Within ML-r2SCAN+rVV10 with HSE06 band edges, the silicon vacancy in BaMgSiS$_{4}$ [P2$_{1}$/m] (in the growth environment that most promotes this defect) (remark: further charges may be stable) is found to have an energy of defect formation with the Fermi level at the gap centre of 1.63 eV.

Mg$_{3}$Nb$_{4}$V$_{2}$O$_{18}$ [P$\bar{3}$] was studied in ML-r2SCAN meta-GGA, where its estimated band gap E$_{g}$ equals 2.92 eV.

The (010) face of Gd$_{2}$GeTe$_{5}$ [Cmc2$_{1}$] (from the bulk band edges) was studied in ML-HSE06 hybrid DFT, where its ionization potential (IP) equals 5.35 eV.

Ca$_{2}$RuIrSi$_{2}$ [P$\bar{4}$m2] was studied in ML-r2SCAN meta-GGA, where its bulk modulus equals 75 GPa.